Estimated by a model fitted to DFT

{"compound": "Ir3Si (110)/Ru (0001) interface", "method": "estimated r²SCAN+rVV10", "W_sep [J/m^2]": 5.48}
{"compound": "Ag (110)/Au (111) interface", "method": "estimated r²SCAN+rVV10", "W_sep [J/m^2]": 2.14}
{"compound": "TaN (10-10) (P-6m2)/CaBr2 (010) interface", "method": "estimated r²SCAN+rVV10", "remark": "this method failed a lab check: work of separation", "W_sep [J/m^2]": 0.22}
{"compound": "Cu (111)/PrAlO3 (01-12) interface", "method": "estimated r²SCAN+rVV10", "remark": "this method failed a lab check: work of separation", "W_sep [J/m^2]": 1.07}
{"compound": "P-6m2 GaSe(0001) on Pnma YF3(101)", "method": "estimated r²SCAN+rVV10", "W_sep [J/m^2]": 0.26}
{"compound": "LaB6 (111) (calcium hexaboride type) covered by Ir (111)", "method": "estimated r²SCAN+rVV10", "remark": "this method has passed no lab check, and failed one on pairs that react", "W_sep [J/m^2]": 3.33}
{"compound": "TaNi3 (001)/Mg (10-10) interface", "method": "estimated r²SCAN+rVV10", "W_sep [J/m^2]": 3.05}
{"compound": "TaO2 (110)/K2MgH4 (001) interface", "method": "estimated r²SCAN+rVV10", "remark": "this method failed a lab check: work of separation", "W_sep [J/m^2]": 0.79}